Properties predicted by machine learning for materials that may not exist (not first-principles results)

When Mg6SSe3Te2 (C2, #5) (at 300 K) is calculated with ML-r²SCAN+rVV10, the isotopically pure lattice thermal conductivity is 7.9 W m-1 K-1.
We ran ML-r²SCAN+rVV10 on CdSbS (Pcca) and found that its average lattice thermal conductivity κL at 300 K without isotope scattering (Boltzmann transport equation, r2SCAN) is 2.63 W m-1 K-1.
When Ga4As2O11 (P21/c) (at 300 K) is calculated with ML-r²SCAN+U, the isotopically pure lattice thermal conductivity is 5.9 W m-1 K-1.
We ran ML-r²SCAN+rVV10 on FeKSe2 (Cmc21, #36) (temperature: 300) and found that its average lattice thermal conductivity κL at 300 K without isotope scattering (Boltzmann transport equation, r2SCAN) is 0.93 W m-1 K-1.